Approximate values from a learned model (not first-principles results)

Cu₂CdAl₂LiS₆ in P1̄, neutral Cu monovacancy, Cu-rich limit
functional: ML-r2SCAN+rVV10
formation energy: 1.30 eV

amorphous Co₇₇Zr₁₁P₁₂
functional: ML-DFT (r2SCAN)
remark: a learned potential made the glass; the modulus is about 15% above a fully relaxed glass's
Young's modulus: 152 GPa

Sc₂LaSi₄ in Immm, (011)-oriented surface
functional: ML-DFT (r2SCAN)
surface energy: 1.15 J/m²

Zn₇Dy₇Sr₂SiSb₁₈ in Cm
functional: ML-DFT (r2SCAN)
plasma frequency: 3.30 eV

CrAgP₂Se₆ in C2/c, at 300 kelvin
functional: ML-DFT (r2SCAN)
isotopically pure lattice thermal conductivity: 0.88 W/(m K)

a-SiO₂/(La,Ag)O_x/a-HfO₂ (La:Ag = 75:25 in the interlayer)
functional: ML-DFT (r2SCAN)
remark: a learned potential made the glass; this method failed a lab check; the HfO2 is largely crystalline
threshold shift: -0.815 V

Cmcm NaAlF₄(010) on a Cmc2₁ Bi₂SiO₅(100) substrate
functional: ML-r2SCAN+rVV10
remark: this method failed a lab check
work of separation: 0.51 J/m²

MnNi3 in P63/mmc, (0001) surface
functional: ML-DFT (r2SCAN)
work function: 4.78 eV

BiInSe3 in R3m, Fe on In's site
functional: ML-hybrid DFT (HSE06)
remark: further charges may be stable
transition level above valence band (0/-1): 0.31 eV

Pt₂Ga₁₀PaBa₄ in P6̄m2, (112̄2)-oriented surface
functional: ML-DFT (r2SCAN)
work function: 3.18 eV

ZrPbV₂P₆O₂₄ in R3
functional: ML-r2SCANh
predicted band gap: 2.64 eV

Nb3In on GaN(10-10)
functional: ML-r2SCAN with HSE06 band edges
remark: this method failed a lab check
electron barrier: 0.89 eV

amorphous As₈Sb₁₅Se₇₇
functional: an ML model of a learned potential
density: 4.63 g/cm³

BiTlRbCs in Imm2, (010)-oriented surface
functional: ML-DFT (r2SCAN)
adsorption energy of H by r2SCAN: 0.21 eV

CaSbAsO₆ in P1̄, (011̄)-oriented surface, from the bulk band edges
functional: ML-hybrid DFT (HSE06)
ionization energy: 8.82 eV

TcReK₂Cs₂F₁₂ in P3̄
functional: ML-hybrid DFT (HSE06)
predicted band gap: 2.65 eV